# Output of a DFT surrogate for known or invented materials (not simulated directly)

ML-DFT (r2SCAN) run on La4Cu4O4Te3S (space group P4mm) finished: strongest infrared line's intensity = 4529 km/mol